HgC<sub>4</sub>N<sub>2</sub>Rb<sub>4</sub>Cl<sub>2</sub> [P2<sub>1</sub>/m] by ML-DFT-r2SCAN → r2SCAN gap without the coupling 3.71 eV
Ba<sub>3</sub>Sr<sub>4</sub>Au<sub>4</sub> [Immm] by ML-DFT-r2SCAN → plasmonic quality −ε1/ε2 at 633 nm 1.06
Ba<sub>2</sub>MgThTe<sub>5</sub> [Cmc2<sub>1</sub>], temperature: 300 K by ML-r2SCAN+rVV10 → lattice thermal conductivity (c) 0.78 W/(m K)
SrTiO<sub>3</sub>(100) (Pm-3m) grown on Bi<sub>2</sub>Se<sub>3</sub>(0001) (R-3m) by ML-r2SCAN+rVV10 with HSE06 band edges → conduction offset (film less substrate) 2.39 eV
SrY<sub>3</sub>Zn<sub>7</sub>OsO<sub>15</sub> [R-3c] by ML-DFT-r2SCAN → estimated least direct gap 1.11 eV
Pd<sub>5</sub>Tl<sub>3</sub> [C2/c] by ML-DFT-r2SCAN → states at the Fermi level 0.339 per eV per atom
TiWZn [P4/nmm] by ML-DFT-r2SCAN → volume 15.4 Å³/atom
Ca<sub>4</sub>ZnAl<sub>3</sub> [Pmm2] by ML-DFT-r2SCAN → wavelength (dip in reflectance) 483 nm
La6Ga5Sn [Immm] by ML-DFT-r2SCAN → least unscreened plasma energy over polarisations 3.14 eV
Y4MgAg7Sn2Rh [R3m] by ML-DFT-r2SCAN → interband ε2 (1.25 eV) 22.2
Y<sub>3</sub>Co<sub>4</sub>Ge<sub>4</sub> [Immm] by ML-DFT-r2SCAN → least unscreened plasma energy over polarisations 1.94 eV
Cd<sub>2</sub>SnSiAs<sub>4</sub> [I-4] by ML-DFT-r2SCAN → Young's modulus 76 GPa
Mg<sub>9</sub>Zn<sub>24</sub>Ga<sub>2</sub>Si [Pmmn] by ML-DFT-r2SCAN → longitudinal sound speed 4.49 km/s
Na<sub>4</sub>Ag<sub>2</sub>Se [I-42d], Na-on-Ag antisite (Na<sub>Ag</sub>) by ML-r2SCAN+rVV10 with HSE06 band edges (remark: further charges may be stable) → transition level below conduction band (+1/0) 0.93 eV
Lu<sub>3</sub>Cr<sub>2</sub>B<sub>4</sub>Ru<sub>3</sub> [R-3m] by ML-DFT-r2SCAN → elastic constant (C13) 102 GPa
Nb<sub>5</sub>Te<sub>4</sub>(110) (I4/m)/Zn<sub>2</sub>SiO<sub>4</sub>(11-20) (R-3) by ML-r2SCAN+rVV10 with HSE06 band edges (remark: this method failed a lab check) → hole barrier 3.74 eV
CaZrPdS<sub>5</sub> [Cmcm], P incorporated on the S sublattice (P<sub>S</sub>) by ML-DFT-HSE06 (remark: further charges may be stable) → transition level below conduction band (0/-1) 0.32 eV
NaRhSc2Sn4 [P4/mmm] by ML-DFT-r2SCAN → volume 22.7 Å³/atom
Mg<sub>6</sub>PtSn<sub>2</sub> [P-62m] by ML-DFT-r2SCAN → formation energy with spin-orbit coupling -0.37 eV/atom
La2Pd3Cu [Pmm2] by ML-DFT-r2SCAN → states at Fermi level with spin-orbit coupling 0.542 per eV per atom
Hf<sub>3</sub>Ni<sub>7</sub>Si<sub>4</sub> [C2/m] by ML-DFT-r2SCAN → density 9.7 g/cm³
Zn<sub>4</sub>Cd<sub>6</sub>Ga<sub>2</sub>SnAs<sub>22</sub> [C2/c], temperature: 300 K by ML-r2SCAN+rVV10 → lattice thermal conductivity 1.97 W/(m K)
LaRu4P4 [P4/mmm] by ML-DFT-r2SCAN → Poisson ratio 0.330
Al<sub>3</sub>In<sub>3</sub>GaGeBi<sub>2</sub>As<sub>2</sub> [P-1] by ML-r2SCAN+rVV10 → Poisson ratio 0.299